Machine-learning estimates for real and hypothetical materials (not first-principles results)

Crystal; Method; Remark; Ideal work of separation [J/m2]
cubic Li(100)/tetragonal CaHCl(001) interface; ML-r2SCAN+rVV10; this method failed a lab check; 0.19
R-3m GeSb2Te4(0001) on P63mc ZnS(0001)B [4H polytype], fit 2; ML-r2SCAN+rVV10; this method failed a lab check; 0.31
cubic Ir(110)/orthorhombic Co2Si(001) interface; ML-r2SCAN+rVV10; this method failed a lab check; 5.39
cubic PdGa(110)/trigonal Rb2PtC2(10-10) interface; ML-r2SCAN+rVV10; this method failed a lab check; 0.70
hexagonal MoTe2(0001)/monoclinic ZnV2O6(10-1) interface, lattice match 2; ML-r2SCAN+rVV10; this method failed a lab check; 0.31
hexagonal BaAl2O4(0001)/cubic LuS(100) interface; ML-r2SCAN+rVV10; this method failed a lab check; 1.79
orthorhombic SrGd2O4(100)/orthorhombic Si2CN4(100) interface; ML-r2SCAN+rVV10; this method failed a lab check; 1.38
hexagonal NbSe2(0001)/hexagonal Zn(0001) interface; ML-r2SCAN+rVV10; this method failed a lab check; 0.76
monoclinic Ga2Se3(010)/monoclinic B4C(010) interface; ML-r2SCAN+rVV10; this method failed a lab check; 2.10
orthorhombic ZrSi2(001)/TiSi2(021) (Cmcm) interface; ML-r2SCAN+rVV10; this method failed a lab check; 2.45
orthorhombic KO(111)/orthorhombic IrSi(010) interface; ML-r2SCAN+rVV10; this method failed a lab check; 0.52
hexagonal GaS(0001)/tetragonal Cu2CdSnTe4(101) interface; ML-r2SCAN+rVV10; this method failed a lab check; 0.18
P3112 V6C5(0001) on P63/mmc Ti2AlN(10-10); ML-r2SCAN+rVV10; this method failed a lab check; 3.28
monoclinic MoO2(010)/hexagonal NbN(10-10) interface; ML-r2SCAN+rVV10; this method failed a lab check; 1.42
Pmc21 ScAlN2(010) [wurtzite (10-10)] on R-3m Cs2O(0001); ML-r2SCAN+rVV10; this method failed a lab check; 0.36
hexagonal AlB2(0001)/tetragonal CuAlS2(101) interface; ML-r2SCAN+rVV10; this method failed a lab check; 1.08
P212121 Rb2S5(001) on Ama2 Sr2SnS4(100); ML-r2SCAN+rVV10; this method failed a lab check; 0.42
hexagonal YSi2(10-11)/tetragonal CuGaS2(110) interface; ML-r2SCAN+rVV10; this method failed a lab check; 0.89
hexagonal TaB2(0001)/orthorhombic PtGeSe(010) interface; ML-r2SCAN+rVV10; this method failed a lab check; 3.10
cubic Cu(111)/SrSi(100) (P2_13) interface, lattice match 2; ML-r2SCAN+rVV10; this method failed a lab check; 1.88
Pm-3m LuMg(110) on Fm-3m Co(111); ML-r2SCAN+rVV10; this method failed a lab check; 3.53
tetragonal NbP(001)/monoclinic Al2O3(100) interface; ML-r2SCAN+rVV10; this method failed a lab check; 1.23
tetragonal Cu2CdSnS4(001)/cubic Ge(100) interface; ML-r2SCAN+rVV10; this method failed a lab check; 0.88
cubic LiH(100)/hexagonal BeO(10-10) interface; ML-r2SCAN+rVV10; this method failed a lab check; 0.77
tetragonal TaMoN(001)/hexagonal CuS(0001) interface; ML-r2SCAN+rVV10; this method failed a lab check; 1.76
rhombohedral AgInO2(01-12)/cubic CoSi(100) interface; ML-r2SCAN+rVV10; this method failed a lab check; 1.82
tetragonal Pt2Si(100)/cubic ScB12(111) interface, lattice match 2; ML-r2SCAN+rVV10; this method failed a lab check; 3.76
I4/mcm FeSn2(110) on Im-3m W(110); ML-r2SCAN+rVV10; this method failed a lab check; 3.49
monoclinic BiO2(100)/cubic SiC2N4(110) interface; ML-r2SCAN+rVV10; this method failed a lab check; 0.26
trigonal Sb2Te(0001)/cubic NdZn(100) interface; ML-r2SCAN+rVV10; this method failed a lab check; 2.18
R-3c GaBO3(10-14) on Fd-3m Ge(110), fit 2; ML-r2SCAN+rVV10; this method failed a lab check; 0.79
hexagonal Ru(10-10)/rhombohedral Bi2Te2Se(0001) interface; ML-r2SCAN+rVV10; this method failed a lab check; 2.04